Machine-learning estimates.

Calculations on PdMgLa₂O₆ in P31m with ML-HSE yield an estimated E_g of 3.3 eV.